Properties predicted by machine learning (not simulated directly):

Formula & Method & Remark & Result \\
\hline
orthorhombic Si$_{2}$N$_{2}$O(110)/hexagonal BeO(11$\bar{2}$0) stack & ML-r2SCAN+rVV10 with HSE06 band edges & - & band offset VBM(Si$_{2}$N$_{2}$O) − VBM(BeO) 1.89 eV \\
orthorhombic PdF$_{4}$(010)/orthorhombic AlGaN$_{2}$(100) [wurtzite (11-20)] stack & ML-r2SCAN+rVV10 with HSE06 band edges & - & band offset VBM(PdF$_{4}$) − VBM(AlGaN$_{2}$) -0.81 eV \\
orthorhombic In$_{4}$Se$_{3}$(100)/tetragonal HfO$_{2}$(001) stack & ML-r2SCAN+rVV10 with HSE06 band edges & - & band offset VBM(In$_{4}$Se$_{3}$) − VBM(HfO$_{2}$) 3.84 eV \\
cubic Rb$_{2}$Te(110)/cubic BP(111)B stack & ML-r2SCAN+rVV10 with HSE06 band edges & - & band offset VBM(Rb$_{2}$Te) − VBM(BP) -0.75 eV \\
columbite CaNb$_{2}$O$_{6}$(100)/orthorhombic As$_{2}$O$_{5}$(100) stack & ML-r2SCAN+rVV10 with HSE06 band edges & - & band offset VBM(CaNb$_{2}$O$_{6}$) − VBM(As$_{2}$O$_{5}$) 1.48 eV \\
orthorhombic Ag$_{2}$BaSnS$_{4}$(001)/orthorhombic InS(100) stack & ML-r2SCAN+rVV10 with HSE06 band edges & - & band offset VBM(Ag$_{2}$BaSnS$_{4}$) − VBM(InS) 1.55 eV \\
cubic NaF(100)/tetragonal CdZnTe$_{2}$(100) [zincblende (110)] stack & ML-r2SCAN+rVV10 with HSE06 band edges & - & band offset VBM(NaF) − VBM(CdZnTe$_{2}$) -4.24 eV \\
cubic GaP(110)/tetragonal AgGaSe$_{2}$(101) stack & ML-r2SCAN+rVV10 with HSE06 band edges & - & band offset VBM(GaP) − VBM(AgGaSe$_{2}$) 0.13 eV \\
monoclinic Ag$_{2}$ZnSiO$_{4}$(010)/anti-Ruddlesden-Popper Ca$_{4}$P$_{2}$O(110) stack & ML-r2SCAN+rVV10 with HSE06 band edges & - & band offset VBM(Ag$_{2}$ZnSiO$_{4}$) − VBM(Ca$_{4}$P$_{2}$O) -1.87 eV \\
tetragonal CuGaSe$_{2}$(110)/α-B$_{6}$O(0001) stack, fit 2 & ML-r2SCAN+rVV10 with HSE06 band edges & - & band offset VBM(CuGaSe$_{2}$) − VBM(B$_{6}$O) 1.40 eV \\
cubic NaBr(100)/M'-GdTaO$_{4}$(010) stack & ML-r2SCAN+rVV10 with HSE06 band edges & 4f levels left out & band offset VBM(NaBr) − VBM(GdTaO$_{4}$) 1.07 eV \\
trigonal La$_{2}$O$_{3}$(0001)/rhombohedral Ga$_{2}$O$_{3}$(0001) stack & ML-r2SCAN+rVV10 with HSE06 band edges & - & band offset VBM(La$_{2}$O$_{3}$) − VBM(Ga$_{2}$O$_{3}$) 0.73 eV \\
β-TeO$_{3}$(10$\bar{1}$1)/SiC(100) [F$\bar{4}$3m] stack & ML-r2SCAN+rVV10 with HSE06 band edges & - & band offset VBM(TeO$_{3}$) − VBM(SiC) -2.03 eV \\
hexagonal CaAgP(10$\bar{1}$0)/cubic BaSnO$_{3}$(100) stack & ML-r2SCAN+rVV10 with HSE06 band edges & - & band offset VBM(CaAgP) − VBM(BaSnO$_{3}$) 3.39 eV \\
rhombohedral BiAlO$_{3}$(11$\bar{2}$0)/zinc-blende ZnTe(110) stack & ML-r2SCAN+rVV10 with HSE06 band edges & - & band offset VBM(BiAlO$_{3}$) − VBM(ZnTe) -2.49 eV \\
zircon-type HfSiO$_{4}$(100)/hexagonal SrIn$_{2}$P$_{2}$(0001) stack & ML-r2SCAN+rVV10 with HSE06 band edges & - & band offset VBM(HfSiO$_{4}$) − VBM(SrIn$_{2}$P$_{2}$) -4.61 eV \\
Cmce Bi2TeO6(010) on Fm-3m KF(100), fit 2 & ML-r2SCAN+rVV10 with HSE06 band edges & - & band offset VBM(Bi$_{2}$TeO$_{6}$) − VBM(KF) 2.39 eV \\
tetragonal CaMoO$_{4}$(112)/cubic Ge(100) stack, fit 2 & ML-r2SCAN+rVV10 with HSE06 band edges & - & band offset VBM(CaMoO$_{4}$) − VBM(Ge) -4.53 eV \\
P4/nmm AcOCl(001) on R-3c InBO3(10-14) & ML-r2SCAN+rVV10 with HSE06 band edges & - & band offset VBM(AcOCl) − VBM(InBO$_{3}$) 0.48 eV \\
F-43m CdSe(110) on Pnma SrGd2O4(001) & ML-r2SCAN+rVV10 with HSE06 band edges & 4f levels left out & band offset VBM(CdSe) − VBM(SrGd$_{2}$O$_{4}$) 0.95 eV \\
hexagonal MgTe(11$\bar{2}$0)/orthorhombic Al$_{2}$TiO$_{5}$(010) stack & ML-r2SCAN+rVV10 with HSE06 band edges & - & band offset VBM(MgTe) − VBM(Al$_{2}$TiO$_{5}$) 3.01 eV \\
monoclinic AlGa$_{3}$N$_{4}$(010) [wurtzite (11-20)]/tetragonal Cu$_{2}$HgGeS$_{4}$(110) stack & ML-r2SCAN+rVV10 with HSE06 band edges & - & band offset VBM(AlGa$_{3}$N$_{4}$) − VBM(Cu$_{2}$HgGeS$_{4}$) -1.00 eV \\
cubic AlAs(110)/cubic RbH(110) stack, fit 2 & ML-r2SCAN+rVV10 with HSE06 band edges & - & band offset VBM(AlAs) − VBM(RbH) 1.76 eV \\
I4/mmm Na4OI2(001) on Fm-3m Li2S(110), fit 3 & ML-r2SCAN+rVV10 with HSE06 band edges & - & band offset VBM(Na$_{4}$OI$_{2}$) − VBM(Li$_{2}$S) 0.36 eV \\